ML-r2SCAN gives Sc6GeAs2Te3 in C2/m an ω_p of 3.28 eV. ML-r2SCAN predicts that GaPO4 in Cmcm, no. 63 has a static dielectric constant ε_0 of 9.7. ML-DD-RSH-CAM predicts that Mg on Ga's site in Ga4GeO8 in C2/m (remark: further charges may be stable) has an E(0/-1) - E_VBM of 2.28 eV. ML-HSE06 predicts that S on As's site in NaBaAsS3 in P-3 (remark: further charges may be stable) has an E(0/-1) - E_VBM of 1.29 eV. ML-HSE06 gives Pr2(Ge2O4)3·6H2O in P-1, no. 2 (remark: 4f levels left out) a predicted band gap of 4.94 eV. ML-r2SCAN gives Sr3MgPtSe6 in R-3c, no. 167 an ε_∞ of 7.02. ML-r2SCAN gives Ca3H5I in Cmcm, no. 63 a hole effective mass of 0.63 m_0. ML-HSE06 with spin–orbit coupling predicts that the GaAs1−xSbx (x = 0.5)–In0.0625Al0.5625Ga0.375As0.4375P0.5625 heterointerface grown on InP(001) (remark: this method failed a lab check) has a valence band offset of GaAs0.5Sb0.5 with respect to In0.0625Al0.5625Ga0.375As0.4375P0.5625 of 0.66 eV. ML-r2SCAN predicts that BaZrMoN4 in P21/m, no. 11 has a formation energy of -1.13 eV atom⁻¹. ML-r2SCAN+rVV10 predicts that amorphous Sc85Si9Al6 oxide (remark: a learned potential made the glass) has a dens. of 3.67 g/cm³. ML-r2SCAN+rVV10 with HSE06 band edges predicts that BaAgP(10-10) (P63/mmc) on CdTe(110) (F-43m) has a valence band offset of BaAgP with respect to CdTe of 1.11 eV. ML-r2SCAN+rVV10 predicts that LaMg5 in Immm, no. 71 has a shear modulus of 23.4 GPa. an ML model of the study of a defect (r2SCAN+rVV10, against HSE06's band edges) gives Br-site S in HgZnBr4 in I-4, no. 82 (remark: further charges may be stable) a formation energy of the defect with the Fermi level at mid-gap, under growth conditions that favour it of 1.44 eV. ML-r2SCAN, quasi-harmonic to first order predicts that SrZr8C4N2 in F-43m has a mean linear thermal expansion coefficient at 300 K from r2SCAN of 6.2 10⁻⁶/K. ML-r2SCAN+rVV10 predicts that the Sr6IrPd(001) surface in C2/m, no. 12 has a surface formation energy of 0.45 J/m². ML-r2SCAN+D3 gives amorphous gallium-silicon-arsenic-selenium-sulfur (19 at.% Ga, 18 at.% Si, 19 at.% As, 12 at.% Se and 32 at.% S) (remark: a learned potential made the glass) a predicted band gap E_g excluding band-tail states of 1.95 eV. ML-r2SCAN predicts that BaZrGaSn2 in I-4m2, no. 119 has an ω_p of 2.82 eV. ML-r2SCAN with HSE06's shift gives amorphous Si52Zn48 oxynitride with 24% N (remark: a learned potential made the glass; this method failed a lab check) a predicted optical band gap E_g from the Tauc plot of 3.86 eV. ML-r2SCAN predicts that Rb3Fe3SnO8 in Fddd, no. 70 has a hole effective mass of 4.3 m_0. ML-r2SCAN predicts that Na2CaCeS4 in I-4m2, no. 119 has an electron band mass of 32 m_0. ML-r2SCAN predicts that Al2O3 covered by CuNi (remark: a learned potential made the glass; this method failed a lab check) has an eWF of 4.28 eV. ML-r2SCAN with HSE06 band edges gives Ga-site Ca in Ga7InP8 in F-43m, no. 216 (remark: further charges may be stable) an E(+1/0) - E_VBM of 0.06 eV. ML-r2SCAN with HSE06 band edges gives Hf5Ga3 on AlN(0001) (remark: this method failed a lab check) a Schottky barrier to the conduction band of 2.21 eV. ML-HSE06 gives LiBa4BiTe3 in Pccn, no. 56 an ε_∞ of 6.35. ML-r2SCAN+rVV10 predicts that a film of C(0001) (P63/mmc) on Cu2ZnGeSe4(001) (I-42m) (remark: this method failed a lab check) has a work of separation (WoS) of 0.34 J/m². ML-r2SCAN+rVV10 with HSE06 band edges predicts that RbBr(110) (Fm-3m) on CuGaSe2(110) (I-42d) has a valence band offset of RbBr with respect to CuGaSe2 of -2.44 eV. ML-r2SCAN+rVV10 gives a-Al13.3Hf12.6Nb8.2O65.8 (remark: a learned potential made the glass) a formation energy E_f of -3.31 eV atom⁻¹. ML-r2SCAN+rVV10 predicts that Zn(NH2)F in I212121, no. 24 has an electron band mass of 0.48 m_0. ML-r2SCAN gives amorphous Ni72Nb11Sr11Si6 oxide (remark: a learned potential made the glass) a static relative permittivity ε_r of 13.1. ML-r2SCAN+rVV10 gives a film of LaTaO4(100) (P21/c) on MoC(10-11) (P-6m2) (remark: this method failed a lab check) a work of separation (WoS) of 1.74 J/m². ML-r2SCAN with HSE06's shift gives amorphous germanium-phosphorus-selenium (13 at.% Ge, 21 at.% P and 66 at.% Se) (remark: a learned potential made the glass; this method failed a lab check) a predicted optical band gap E_g from the Tauc plot of 1.71 eV. ML-r2SCAN with hybrid band edges predicts that a film of Lu0.7Al0.3O1.5 on GaN (remark: a learned potential made the glass; this method failed a lab check) has a CBO (Lu0.7Al0.3O1.5 relative to GaN) of 1.67 eV.